Surrogate-model predictions

Crystal & Method & Remark & Work of separation [J/m²] \\
\hline
TmIn3(100)/GaO2H(100) junction & ML-r2SCAN+rVV10 & this method failed a lab check: work of separation & 1.1 \\
Sr2NBr(10-14)/AgGaTe2(110) junction & ML-r2SCAN+rVV10 & - & 0.7 \\
Ni3Se2(01-12)/Sr2SnS4(010) junction & ML-r2SCAN+rVV10 & this method failed a lab check: work of separation & 0.8 \\
ScGe(001)/Nb3Te(110) junction & ML-r2SCAN+rVV10 & - & 3.4 \\
ThNi2(0001)/NbO(100) junction & ML-r2SCAN+rVV10 & - & 4.2 \\
I-42d ZnSnSb2(101) on I41/amd TbVO4(100) & ML-r2SCAN+rVV10 & - & 0.6 \\
BaNbO3(110)/CuGaSe2(101) junction & ML-r2SCAN+rVV10 & this method failed a lab check: work of separation & 0.9 \\
RuB2(001)/LaFeO3(110) junction & ML-r2SCAN+rVV10 & this method failed a lab check: work of separation & 2 \\
CuAl2(101)/TiB(001) junction & ML-r2SCAN+rVV10 & - & 3.7 \\
Nb(110)/TiNiSn(100) junction & ML-r2SCAN+rVV10 & this method failed a lab check: work of separation & 3.4 \\
W(110) on B-ended MgB2(10−14) (aluminium diboride structure) & ML-r2SCAN+rVV10 & this method has passed no lab check, and failed one on pairs that react & 3.5 \\
PrMg(111)/CaTi2O4(001) junction & ML-r2SCAN+rVV10 & - & 1.8 \\
SrPd2(100)/MgAg(111) junction & ML-r2SCAN+rVV10 & - & 2.4 \\
Pt5Se4(001)/In4Te3(010) junction & ML-r2SCAN+rVV10 & this method failed a lab check: work of separation & 0.5 \\
Pnma Ir3Si4(100) on Pm-3m PrHg(110) & ML-r2SCAN+rVV10 & - & 2.6 \\
R-3c IrF3(10-11) on Fm-3m RbBr(100) & ML-r2SCAN+rVV10 & - & 0.6 \\